# Learned estimates of DFT results

Task: estimate the ML-DFT-r2SCAN result for RbUO2(AsO4) (space group C2/c, no. 15).
Answer: electron effective mass 36 m0